Learned estimates of DFT results for possibly hypothetical materials (not calculations):

At the ML-r2SCAN with spin–orbit coupling level, monoclinic Pr$_2$Br$_5$ [#11] shows a valence-band linear Rashba/Dresselhaus spin-splitting coefficient of 0.0000 eV Å.

At the ML-r2SCAN with spin–orbit coupling level, C2H18N8Se8V2 [P-1] shows a valence-band linear Rashba/Dresselhaus spin-splitting coefficient of 0.0000 eV Å.

At the ML-r2SCAN with spin–orbit coupling level, CaB2TcO6 [R-3] shows a valence-band linear Rashba/Dresselhaus spin-splitting coefficient of 0.0000 eV Å.

According to ML-r2SCAN with spin–orbit coupling, orthorhombic Ag$_2$YInS$_4$ [#31] has a valence-band linear Rashba/Dresselhaus spin-splitting coefficient of 0.0803 eV Å.

At the ML-r2SCAN with spin–orbit coupling level, trigonal Ge$_3$SeS$_5$ [#157] shows a valence-band linear Rashba/Dresselhaus spin-splitting coefficient of 0.0876 eV Å.

According to ML-r2SCAN with spin–orbit coupling, hexagonal CsGeSb [#186] has a valence-band linear Rashba/Dresselhaus spin-splitting coefficient of 0.7241 eV Å.

According to ML-r2SCAN with spin–orbit coupling, trigonal AcNaCr$_2$O$_8$ [#164] has a valence-band linear Rashba/Dresselhaus spin-splitting coefficient of 0.0000 eV Å.

According to ML-r2SCAN with spin–orbit coupling, monoclinic Rb$_3$ScO$_3$ [#12] has a valence-band linear Rashba/Dresselhaus spin-splitting coefficient of 0.0000 eV Å.

According to ML-r2SCAN with spin–orbit coupling, monoclinic C$_4$HF$_3$N$_2$O [#14] has a valence-band linear Rashba/Dresselhaus spin-splitting coefficient of 0.0000 eV Å.

At the ML-r2SCAN with spin–orbit coupling level, monoclinic Cs$_2$PtI$_4$Cl$_2$ [#12] shows a valence-band linear Rashba/Dresselhaus spin-splitting coefficient of 0.0000 eV Å.

According to ML-r2SCAN with spin–orbit coupling, Na3SbTe3 [R3c] has a valence-band linear Rashba/Dresselhaus spin-splitting coefficient of 0.2714 eV Å.

According to ML-r2SCAN with spin–orbit coupling, orthorhombic calcium selenogallate [#66] has a valence-band linear Rashba/Dresselhaus spin-splitting coefficient of 0.0000 eV Å.